Surrogate-model predictions

beta-Si3N4 [P63/m], substitutional Y on the Si site next to P at a site normally held by Si by ML-estimated HSE06 (remark: shallow levels aren't counted) => CBM-referenced depth of ε(-2/-4) 0.3 eV